Machine-learning estimates for known or invented materials.

In6PdP2S3 (C2/m) by ML-r2SCAN => stiffness matrix element C13 43 GPa
MgSb3 (P63/mmc) by ML-r2SCAN => stiffness matrix element C13 33 GPa
Al2CoRu2B2 (P1) by ML-r2SCAN => stiffness matrix element C13 144 GPa
Sn3La9C2 (P-3m1) by ML-r2SCAN => stiffness matrix element C13 29 GPa
Cu5ZrTePSe3S3 (P21/c) by ML-r2SCAN+rVV10 => stiffness matrix element C13 38 GPa
Mo2B3 (Cmcm) by ML-r2SCAN => stiffness matrix element C13 214 GPa
Mo2MnTl2BaO8 (P-3) by ML-r2SCAN+U => stiffness matrix element C13 29 GPa
SrNi2Ga3 (Cmcm) by ML-r2SCAN => stiffness matrix element C13 52 GPa
MnGaRuO6 (P42nm) by ML-r2SCAN+U => stiffness matrix element C13 161 GPa
Mo2FeCuO8 (C2/c) by ML-r2SCAN => stiffness matrix element C13 80 GPa
AlSc4AsP2 (C2) by ML-r2SCAN => stiffness matrix element C13 51 GPa
Tl2LaPuS4 (P2/m) by ML-r2SCAN+rVV10 => stiffness matrix element C13 31 GPa
Cu6Fe2In3Sc28Hf2 (P4/mmm) by ML-r2SCAN => stiffness matrix element C13 50 GPa
CaLa2Mn (P-3m1) by ML-r2SCAN => stiffness matrix element C13 12 GPa
CuAu3V2 (P4/mmm) by ML-r2SCAN => stiffness matrix element C13 128 GPa
ScCoSr2Te5 (Cmc21) by ML-r2SCAN+rVV10 => stiffness matrix element C13 26 GPa
Sn4Ag3MgBa2 (P-4m2) by ML-r2SCAN => stiffness matrix element C13 42 GPa
InLaSr2Se4 (P2/m) by ML-r2SCAN+rVV10 => stiffness matrix element C13 34 GPa
Ca8Al6Cu2PdRh8 (P6/mmm) by ML-r2SCAN => stiffness matrix element C13 59 GPa
In2Al2CaTiN6 (Cmm2) by ML-r2SCAN => stiffness matrix element C13 101 GPa
CsK2MnCl5 (I4/mcm) by ML-r2SCAN+U+rVV10 => stiffness matrix element C13 12 GPa
MnAg3F6 (P21/c) by ML-r2SCAN+U => stiffness matrix element C13 56 GPa
Sc6As5Se (P-6m2) by ML-r2SCAN => stiffness matrix element C13 55 GPa
Zn4Al2Lu4Te2C3 (R-3m) by ML-r2SCAN => stiffness matrix element C13 43 GPa